amorphous Ta18.5Ti6.1Hf5.7O69.7
functional: ML-r²SCAN+rVV10
remark: a learned potential made the glass
density: 7.33 g/cm³

RhPS(1 1 1) slab in P213, No. 198
functional: ML-r²SCAN
ionization energy: 5.44 eV